Estimates, from a fitted model

For each compound: ML-estimated volume per atom [Å³]; ML-estimated thermal conductivity [W/(m K)]; ML-estimated Debye temperature [kelvins]; ML-estimated modulus of compression [GPa]
Rb4Re6Se11, 27.0 1.17 140 24
SiP3 (Pm-3m), 15.93 26.7 470 90
F7MnRbSi (P2_1/m), 14.06 1.33 330 41
LaTaSe2O0.26F0.74, 21.2 1.41 240 80
HfPbPt, 21.7 4.50 240 140
MgPbS2O6, 13.83 1.60 310 45
CsBa2F5, 22.1 1.44 230 38
CrMnNbO6, 10.45 3.80 580 180
EuH3CPO7 (P4_1), 10.77 1.78 390 50
AlPt2Te4, 24.8 2.86 200 58
Cs2F6NaSc, 17.62 1.37 290 36
GaNi2, 11.62 27.2 360 170
Cl2Pb2S9Ti4, 21.4 1.07 240 46
YTl5Co2As12O24, 16.61 1.17 230 34
Ag2Bi10Na2O17, 16.57 0.92 220 52
ZnBaAsHO5, 12.91 1.73 350 67